1. cubic N8ReSc7 (space group Fm-3m), (210) surface plane: ML-DFT-PBEsol surface formation energy 2.08 J/m^2